Ta4Co5As5 (I-4), C_As by ML-HSE06 (remark: further charges may be stable) → (0/+1) CTL above the VBM 0.71 eV
K(110) deposited on TeO2(101) (paratellurite type) by ML-r2SCAN+rVV10 with HSE06 band edges → electron Schottky barrier 0.92 eV
Ba2Se3 (Cmc2_1), (100) surface by ML-r2SCAN+rVV10 → ionization potential 4.37 eV
Ba2LaAg5S6 (C2/m) by ML-r2SCAN and r2SCAN+rVV10 → ε∞ 6.37
MgCdTe2 (R3m), Li on Mg's site by ML-HSE06 (remark: further charges may be stable) → (−1/0) CTL above the VBM 0.16 eV
GdSiO2(BO3) (P21/c) by ML-r2SCAN → bulk modulus B0 143 GPa
Pm-3m PaIr3(111)/P3_121 AlAsO4(0001) interface by ML-r2SCAN+rVV10 (remark: this method failed a lab check) → work of separation per unit area 1.94 J/m2
P312 SrGeTeO6(11-20) on C2/m Ni3Sn4(001) by ML-r2SCAN+rVV10 (remark: this method failed a lab check) → work of separation per unit area 1.69 J/m2
Zn6O5 (P-1), Zn and O on each other's sites, charge: 0 by ML-r2SCAN → swap energy ΔE_swap for two nearby atoms 5.11 eV
BaAuO2 (P6_3/mmc), (10-13) surface by ML-r2SCAN → E_vac − EF 3.73 eV
La8Ge3Tl3 (C2), (111) surface by ML-RPBE → DFT-RPBE adsorption energy E_ads of N -2.06 eV
ML Sb2Te3 supported on Pt3Sn(111) by ML-r2SCAN+rVV10 → work of separation without relaxation 1.30 J/m2
Ag2Hg2GeO5 (P2/c) by ML-r2SCAN+rVV10 → heat of formation -0.76 eV/atom
Sc4WN4 (P4/nmm), (111) surface by ML-r2SCAN → surface energy γ 1.71 J/m2
interface of AlGaSb (Al fraction 0.6875) with In0.4375Al0.5625P0.625Sb0.375 grown on GaSb(110) by ML-HSE06 + SOC (remark: this method failed a lab check) → band offset CBM(second layer) − CBM(first layer) -0.51 eV
MoB/AlAs(110) contact by ML-r2SCAN with HSE06 band edges (remark: this method failed a lab check) → electron Schottky barrier 0.72 eV